Surrogate-model predictions

ML-estimated HSE06 run on HfZrO4 (space group Pc), nearest-neighbor pair of substitutional phosphorus on the zirconium sublattice and sodium substituting for zirconium, an ordered alloy (remark: shallow levels aren't counted) finished: ε(+1/0) measured down from the conduction band edge = 4.79 eV
surrogate HSE06 run on tetragonal SrTiO3, single Zn atom replacing Ti with the V_Ti defect as its nearest neighbour (remark: shallow levels aren't counted) finished: ε(0/-2) measured down from the conduction band edge = 2.41 eV
ML-predicted HSE06 run on hexagonal La2O3, single C atom replacing La in the first coordination shell of a vacant La site (remark: shallow levels aren't counted) finished: CBM-referenced depth of ε(+2/+1) = 4.71 eV
ML-HSE06 run on rutile TiO2, first-neighbour pair formed by a single N interstitial and the N_O substitutional defect (remark: shallow levels aren't counted) finished: transition level below conduction band (+6/+4) = 2.05 eV
surrogate HSE06 run on rock-salt MgO, nearest-neighbor pair of a Zn_Mg substitution and Re in place of one Mg atom (remark: shallow levels aren't counted) finished: +2/+1 transition level relative to the CBM (downward) = 3.06 eV
surrogate HSE06 run on monoclinic HfO2, V_O-Mn_i complex (remark: shallow levels aren't counted) finished: depth of the +1/0 level below the CBM = 1.61 eV
ML-estimated HSE06 run on In0.5Ga0.5As, with In and Ga in alternate (001) planes (the real alloy is mostly random), Te occupying one As site and the K_Ga substitutional defect side by side (remark: shallow levels aren't counted) finished: E_C − ε(0/-1) = 0.5 eV
ML-HSE06 run on wurtzite AlN (space group P63mc), W-on-Al substitution immediately neighbouring one Mg atom in place of a host Al atom (remark: shallow levels aren't counted) finished: charge transition level (+1/0) below the conduction band minimum = 2.62 eV
surrogate HSE06 run on diamond cubic Si (space group Fd-3m), Mo on the Si site next to substitutional P on the Si sublattice (remark: shallow levels aren't counted) finished: E_C − ε(+2/+1) = 1.02 eV
ML-estimated HSE06 run on zinc-blende ZnSe (space group F-43m), single Zr atom replacing Zn directly beside In occupying one Zn site (remark: shallow levels aren't counted) finished: distance of the +3/+2 level below the conduction band = 0.93 eV
ML-estimated HSE06 run on β-Si3N4 (space group P63/m), complex of substitutional beryllium on the silicon sublattice and a lanthanum atom occupying a silicon site (remark: shallow levels aren't counted) finished: transition level below conduction band (+1/0) = 5.27 eV
surrogate HSE06 run on zinc-blende GaAs, nearest-neighbor pair of Ni replacing a Ga atom and Cu replacing a Ga atom (remark: shallow levels aren't counted) finished: CBM-referenced depth of ε(0/-1) = 1.13 eV